Approximate values from a learned model for real and hypothetical materials (not calculations).

1. NiP3 on GaN(000-1): ML-r2SCAN with HSE06 band edges (remark: this method failed a lab check) electron barrier 0.51 eV
2. Au3Hg3MnTi2Mg2 (Pm): ML-HSE06 estimated band gap 0.00 eV
3. In2Zn2O5 (P-62c): ML-r2SCANh estimated band gap 1.86 eV
4. I41/a SrWO4(001) on Im-3m Nb(110): ML-r2SCAN+rVV10 (remark: this method failed a lab check) work of separation 1.96 J/m²